However they are worded, all statements below give machine-learned estimates of the named method's results, not calculations or measurements. Some random noise has been added.

The binding energy (positive if they attract) (between neutral defects) for Li on Si's site next to interstitial Li in ZrSiO4 (I41/amd), according to ML-HSE06, is 6.6 eV.
The value we adopt for the ML-HSE06 binding energy for neutral defects (positive = bound) of interstitial C next to interstitial Ru in hexagonal La2O3 (P-3m1) is about 4.3 eV.
The ML-HSE06 functional places the binding energy (positive if they attract) (between neutral defects) for interstitial C next to interstitial N in Cu2O (Pn-3m) at 2.51 eV.
For reference, the ML-HSE06 binding energy (positive if they attract) (between neutral defects) for a pair made of fluorine on the oxygen site and gold on the zinc site in B4 ZnO is 2.97 eV.
Going by ML-HSE06, the binding energy (positive if they attract) (between neutral defects) for As on P's site next to interstitial Mo in zinc-blende InP (F-43m) should be 0.20 eV.
The binding energy (neutral defects, positive if bound) for the Pd$_{\mathrm{i}}$-V$_{\mathrm{Ga}}$ associate in wurtzite gallium nitride, according to ML-HSE06, is 7.0 eV.
Property: binding energy (positive if they attract) (between neutral defects); system: Au on B's site next to interstitial Al in BN (F-43m); ML-HSE06 value: about 4.6 eV.
The ML-HSE06 result for the binding energy of the complex (positive if bound) for neutral defects of a Re atom occupying a N lattice site paired with interstitial Cu (Re_N–Cu_i) in sinoite (disilicon dinitride oxide) is 3.8 eV.
Note that the ML-HSE06 pair binding energy (> 0 is attractive) for neutral defects for Pd on Ga's site next to Zn on Ga's site in zinc-blende GaP (F-43m) is 0.4 eV.
For reference, the ML-HSE06 binding energy of the complex for neutral defects (> 0 is attractive) for a Te substitutional on C adjacent to a Si-site vacancy in 3C-SiC (F-43m, #216) is 7.4 eV.
With the ML-HSE06 functional, the association energy (neutral defects, energy released on pairing) for Au incorporated on the In sublattice complexed with Ge incorporated on the In sublattice in ZB InP works out to about 0.9 eV.
The value we adopt for the ML-HSE06 E_bind (neutral pair from neutral constituents, positive means attraction) of Bi on Y's site next to H on O's site in cubic Y2O3 (Ia-3) is 3.44 eV.
When the vanadium interstitial paired with the F interstitial in baddeleyite (ZrO2) is treated with ML-HSE06, the pair binding energy for neutral pair from neutral constituents (> 0 is attractive) is about 4.3 eV.
